Surrogate-model predictions

Pnnm CuSe2(010)/C2/c SrAl4O7(110) was studied in estimated r2SCAN+rVV10 (remark: this method failed a lab check: work of separation), where its work of separation equals 0.7 J/m². Fm-3m Rh(100)/Pna2_1 ZnGeN2(010) was studied in estimated r2SCAN+rVV10 (remark: this method failed a lab check: work of separation), where its work of separation equals 3.1 J/m². Cccm SrGa2Te4(010) on Pnnm OsSb2(010) was studied in estimated r2SCAN+rVV10, where its work of separation equals 0.4 J/m². P-6m2 TaN(11-20) on Pm-3m TmIn3(111) was studied in estimated r2SCAN+rVV10, where its work of separation equals 2.8 J/m². Within estimated r2SCAN+rVV10, P-6m2 MoP(10-11) on I4/mcm Zr2Si(211) is found to have a work of separation of 3.6 J/m². P3_121 IrGe4(0001)/P-3m1 PtTe2(0001) was studied in estimated r2SCAN+rVV10, where its work of separation equals 0.9 J/m². Within estimated r2SCAN+rVV10, Pm-3m HoTl(111)/Fd-3m YIr2(111) is found to have a work of separation of 3.8 J/m². Pnma TiSi(001) on C2/c Ta2O5(110) was studied in estimated r2SCAN+rVV10 (remark: this method failed a lab check: work of separation), where its work of separation equals 1.5 J/m². Within estimated r2SCAN+rVV10, P6/mmm YSi2(10-11)/P6_3/mmc Li3As(10-10) (remark: this method failed a lab check: work of separation) is found to have a work of separation of 0.8 J/m². Within estimated r2SCAN+rVV10, I4/mcm V5Si3(101) on Pm-3m LaZn(111) is found to have a work of separation of 2.9 J/m². Pnma IrGe(101)/P-3m1 Ta2C(01-11) was studied in estimated r2SCAN+rVV10, where its work of separation equals 3.7 J/m². Within estimated r2SCAN+rVV10, Pnma Co2Si(100)/Fd-3m LaRu2(110) is found to have a work of separation of 4.3 J/m². Within estimated r2SCAN+rVV10, Fm-3m Pt(110) on P-3m1 Pd3P2S8(0001) (remark: this method failed a lab check: work of separation) is found to have a work of separation of 1.1 J/m². C2/m Zn2V2O7(110)/I4/mmm Bi2O2Se(101) was studied in estimated r2SCAN+rVV10, where its work of separation equals 0.4 J/m². Within estimated r2SCAN+rVV10, Ibam Ba2ZnAs2(010)/Pmn2_1 AgCd2GaS4(100) is found to have a work of separation of 1.1 J/m². Within estimated r2SCAN+rVV10, Pm-3m LaMg(110)/I-4 Zr3Te(110) is found to have a work of separation of 2.4 J/m². Im-3m Na(110)/F-43m ZnSe(110) was studied in estimated r2SCAN+rVV10 (remark: this method failed a lab check: work of separation), where its work of separation equals 0.7 J/m². Fm-3m Pt(111)/Fm-3m Na2Te(111) was studied in estimated r2SCAN+rVV10 (remark: this method failed a lab check: work of separation), where its work of separation equals 1.1 J/m². Within estimated r2SCAN+rVV10, Fddd TiSi2(010)/P-3m1 PdTe2(0001) is found to have a work of separation of 1.3 J/m². Within estimated r2SCAN+rVV10, Fd-3m ZrW2(110)/P6_3/mmc Dy(10-10) is found to have a work of separation of 3.7 J/m². C2/m BaBiO3(001) on R-3m KPrO2(0001) was studied in estimated r2SCAN+rVV10, where its work of separation equals 1.1 J/m². Within estimated r2SCAN+rVV10, Pm-3m TmMg(110)/Fd-3m LuIr2(110) is found to have a work of separation of 4 J/m². Within estimated r2SCAN+rVV10, I-4 Ni3P(110) on Fd-3m C(110) (remark: this method failed a lab check: work of separation) is found to have a work of separation of 3.2 J/m². Within estimated r2SCAN+rVV10, Pnma ThS2(100)/P6_3/mmc SrAgP(10-10) is found to have a work of separation of 1.2 J/m².